formula  symmetry  case  functional  remark  formation energy for E_F in the middle of the band gap [eV]
InGa2P3  Cc  point defect Co_In, optimal growth conditions for forming the defect  ML-r2SCAN with HSE06 band edges  further charges may be stable  1.31